{"compound": "Sr2DyMoO6", "space_group": "P2_1/c, #14", "method": "ML-DFT (r2SCAN)", "remark": "without LO-TO splitting", "highest phonon wavenumber at q = 0 (without LO–TO splitting) [cm-1]": 779}
{"compound": "YFeSi2", "space_group": "Cmcm, #63", "method": "ML-DFT (r2SCAN)", "room-temperature resistivity [μΩ·cm]": 41.2}
{"compound": "glassy silicon-carbon (69 at.% Si and 31 at.% C, ρ = 2.449 g/cm³)", "method": "ML-r2SCAN+rVV10", "remark": "a learned potential made the glass", "modulus of elasticity in tension [GPa]": 162}
{"compound": "BaZn2(SO3)2Cl2", "space_group": "R-3m, #166", "method": "ML-DFT (r2SCAN)", "estimated energy gap [eV]": 4.97}
{"compound": "Rb2TlNbTe4", "space_group": "I-42m, #121", "method": "ML-hybrid DFT (HSE06)", "estimated energy gap [eV]": 1.71}
{"compound": "Ba3Sr6Y3Ti2Ge4O24", "space_group": "Amm2, #38", "method": "ML-r2SCAN+U", "effective mass of electrons [m_0]": 1.30}
{"compound": "BaSrAg2Zn2", "space_group": "P-3m1, #164", "method": "ML-DFT (r2SCAN)", "estimated energy gap [eV]": 0.00}
{"compound": "CoGa3 on AlGaN2(0001)", "method": "ML-r2SCAN with HSE06 band edges", "remark": "this method failed a lab check", "barrier height ΦBn [eV]": 1.72}